Values estimated by a neural network for possibly hypothetical materials (not calculations):

Within ML-r2SCAN with HSE06 band edges, a Cd vacancy (V_Cd) in monoclinic La6Cd4Se9O4 (space group Cc, No. 9) (in the growth that favours it most) (remark: further charges may be stable) is found to have a formation energy (EF = Eg/2) of 0.51 eV. A Dy substitutional on Cd (Dy_Cd) in chalcopyrite CdSiSb2 (in the growth that favours it most) was studied in ML-r2SCAN+rVV10 with HSE06 band edges (remark: further charges may be stable), where its formation energy (EF = Eg/2) equals 2.16 eV. A Dy substitutional on La (Dy_La) in tetragonal LaVO4 (space group I41/amd, No. 141) (in the growth that favours it most) was studied in ML-r2SCAN with HSE06 band edges (remark: further charges may be stable), where its formation energy (EF = Eg/2) equals 0.38 eV. Within ML-r2SCAN with HSE06 band edges, an Al substitutional on Ga (Al_Ga) in monoclinic LiGaW2O8 (space group P2/c, No. 13) (in the growth that favours it most) (remark: further charges may be stable) is found to have a formation energy (EF = Eg/2) of 0.21 eV. Within ML-r2SCAN+rVV10 with HSE06 band edges, an In substitutional on Cd (In_Cd) in hexagonal CdSe (space group P63mc, No. 186) (in the growth that favours it most) (remark: further charges may be stable) is found to have a formation energy (EF = Eg/2) of -0.49 eV. Within ML-r2SCAN+rVV10 with HSE06 band edges, a Zn substitutional on Ge (Zn_Ge) in monoclinic Ag2CdGeTe3Se (space group Cm, No. 8) (in the growth that favours it most) (remark: further charges may be stable) is found to have a formation energy (EF = Eg/2) of 1.21 eV. The Al interstitial (Al_i) in cubic CaO (space group Fm-3m, No. 225) was studied in an ML model of the study of a defect (r2SCAN, against HSE06's band edges) (remark: further charges may be stable), where its defect formation enthalpy at mid-gap EF under the growth conditions most favourable to the defect equals 2.31 eV. Substitutional Tb on the In site in ordered In₀.₂₅Al₀.₇₅P (space group P4̄3m) was studied in an ML model of the study of a defect (r2SCAN, against HSE06's band edges) (remark: further charges may be stable), where its defect formation enthalpy at mid-gap EF under the growth conditions most favourable to the defect equals 2.11 eV. Within ML-r2SCAN with HSE06 band edges, antisite O on the Ta sublattice (O_Ta) in monoclinic LiTaO3 (space group P21/c, No. 14) (in the growth that favours it most) (remark: further charges may be stable) is found to have a formation energy (EF = Eg/2) of 5.45 eV. A native Zn interstitial (Zn_i) in orthorhombic Mn3ZnO4 (space group Pmmm, No. 47) (in the growth that favours it most) was studied in ML-r2SCAN with HSE06 band edges (remark: further charges may be stable), where its formation energy (EF = Eg/2) equals 3.20 eV. Within an ML model of the study of a defect (r2SCAN, against HSE06's band edges), the H interstitial (H_i) in trigonal NiHfS2 (space group P3m1, No. 156) (remark: further charges may be stable) is found to have a defect formation enthalpy at mid-gap EF under the growth conditions most favourable to the defect of 1.63 eV. Within ML-r2SCAN with HSE06 band edges, a Bi substitutional on Tl (Bi_Tl) in rhombohedral KTlO2 (space group R-3m, No. 166) (in the growth that favours it most) (remark: further charges may be stable) is found to have a formation energy (EF = Eg/2) of -0.39 eV. Within an ML model of the study of a defect (r2SCAN, against HSE06's band edges), a Zn substitutional on Be (Zn_Be) in tetragonal YBe2VN4 (space group I-42m, No. 121) (remark: further charges may be stable) is found to have a defect formation enthalpy at mid-gap EF under the growth conditions most favourable to the defect of 0.21 eV. A N substitutional on O (N_O) in monoclinic Bi2Mo3O12 (space group P21/c, No. 14) (in the growth that favours it most) was studied in ML-r2SCAN with HSE06 band edges (remark: further charges may be stable), where its formation energy (EF = Eg/2) equals 3.28 eV. A Te vacancy (V_Te) in cubic ZrOTe (space group P213, No. 198) (in the growth that favours it most) was studied in ML-r2SCAN with HSE06 band edges (remark: further charges may be stable), where its formation energy (EF = Eg/2) equals 1.64 eV. N on Se's site in CsYSe2 (space group P63/mmc) (in the growth that favours it most) was studied in ML-r2SCAN with HSE06 band edges (remark: further charges may be stable), where its formation energy (EF = Eg/2) equals 1.60 eV. A native O interstitial (O_i) in triclinic C10H15CuN3O4 (space group P-1, No. 2) was studied in an ML model of the study of a defect (r2SCAN, against HSE06's band edges) (remark: further charges may be stable), where its defect formation enthalpy at mid-gap EF under the growth conditions most favourable to the defect equals 2.00 eV. Li on Sr's site in SrCa3SiN4 (space group I41/a) (in the growth that favours it most) was studied in ML-r2SCAN with HSE06 band edges (remark: further charges may be stable), where its formation energy (EF = Eg/2) equals 1.05 eV. Within an ML model of the study of a defect (r2SCAN, against HSE06's band edges), the H interstitial (H_i) in monoclinic Cd5ZnO6 (space group C2/m, No. 12) (remark: further charges may be stable) is found to have a defect formation enthalpy at mid-gap EF under the growth conditions most favourable to the defect of -0.45 eV. An Y substitutional on Sn (Y_Sn) in orthorhombic CdSnS3 (space group Pnma, No. 62) (in the growth that favours it most) was studied in ML-r2SCAN with HSE06 band edges (remark: further charges may be stable), where its formation energy (EF = Eg/2) equals 0.98 eV. Within ML-r2SCAN with HSE06 band edges, a Gd substitutional on Ca (Gd_Ca) in orthorhombic CaCl2 (space group Pnma, No. 62) (in the growth that favours it most) (remark: further charges may be stable) is found to have a formation energy (EF = Eg/2) of -1.53 eV. Within ML-r2SCAN with HSE06 band edges, a La substitutional on Al (La_Al) in rhombohedral ZnAlPSe (space group R3m, No. 160) (in the growth that favours it most) (remark: further charges may be stable) is found to have a formation energy (EF = Eg/2) of 2.58 eV. Within an ML model of the study of a defect (r2SCAN+rVV10, against HSE06's band edges), Pb on Te's site in CdZnTe2 (space group I-42d) (remark: further charges may be stable) is found to have a defect formation enthalpy at mid-gap EF under the growth conditions most favourable to the defect of 2.15 eV. Within ML-r2SCAN with HSE06 band edges, a K substitutional on Ba (K_Ba) in monoclinic BaIn2O4 (space group P21/c, No. 14) (in the growth that favours it most) (remark: further charges may be stable) is found to have a formation energy (EF = Eg/2) of 1.01 eV. A Pd substitutional on O (Pd_O) in monoclinic Hf3SnO8 (space group P2, No. 3) (in the growth that favours it most) was studied in ML-r2SCAN with HSE06 band edges (remark: further charges may be stable), where its formation energy (EF = Eg/2) equals 3.68 eV. Within ML-r2SCAN with HSE06 band edges, a N substitutional on O (N_O) in monoclinic Ba2MgTeO6 (space group C2/m, No. 12) (in the growth that favours it most) (remark: further charges may be stable) is found to have a formation energy (EF = Eg/2) of 3.77 eV. Within ML-r2SCAN with HSE06 band edges, a Li substitutional on Mg (Li_Mg) in orthorhombic Cu2MgSiS4 (space group Pmn21, No. 31) (in the growth that favours it most) (remark: further charges may be stable) is found to have a formation energy (EF = Eg/2) of -0.47 eV. Within ML-r2SCAN+rVV10 with HSE06 band edges, a Li substitutional on Hg (Li_Hg) in cubic ordered Mg0.75Hg0.25Se (space group P-43m, No. 215) (in the growth that favours it most) (remark: further charges may be stable) is found to have a formation energy (EF = Eg/2) of 0.45 eV. A Br substitutional on Se (Br_Se) in orthorhombic Y2Se3 (space group Fddd, No. 70) (in the growth that favours it most) was studied in ML-r2SCAN+rVV10 with HSE06 band edges (remark: further charges may be stable), where its formation energy (EF = Eg/2) equals -0.58 eV. A Si substitutional on Al (Si_Al) in cubic ordered In0.75Al0.25Sb (space group P-43m, No. 215) (in the growth that favours it most) was studied in ML-r2SCAN+rVV10 with HSE06 band edges (remark: further charges may be stable), where its formation energy (EF = Eg/2) equals 0.69 eV. A Li substitutional on Mg (Li_Mg) in monoclinic MgV2O6 (space group C2/m, No. 12) was studied in an ML model of the study of a defect (r2SCAN, against HSE06's band edges) (remark: further charges may be stable), where its defect formation enthalpy at mid-gap EF under the growth conditions most favourable to the defect equals 0.91 eV. The Al interstitial (Al_i) in trigonal Sc2In4O9 (space group P-3c1, No. 165) was studied in an ML model of the study of a defect (r2SCAN, against HSE06's band edges) (remark: further charges may be stable), where its defect formation enthalpy at mid-gap EF under the growth conditions most favourable to the defect equals -0.43 eV.